Properties predicted by machine learning (not first-principles results).

At the ML-DFT-HSE06 level, CaBeB14 in P2221 shows an electronic permittivity of 9.
According to ML-DFT-HSE06, triclinic AgScSb2O8·2H2O in P-1, No. 2 has an electronic permittivity of 3.3.
According to ML-DFT-r2SCAN, Ag8Al7TcF32 in P-1 has an electronic permittivity by r2SCAN of 2.5.
According to ML-DFT-r2SCAN, monoclinic CeSrRb2S4 in P2/m, No. 10 has an electronic permittivity of 4.7.
At the ML-HSEsol level, monoclinic Sn2YLiSe6 in Cc, No. 9 shows an electronic permittivity of 6.0.
At the ML-DFT-HSE06 level, ZrTiIn2O7 in P-1 shows an electronic permittivity of 4.7.
At the ML-DFT-r2SCAN level, NaLiB2Te2Se10 in P21 shows an electronic permittivity by r2SCAN of 7.1.
According to ML-DFT-r2SCAN, rhombohedral TaLiS3 in R3c, No. 161 has an electronic permittivity by r2SCAN of 11.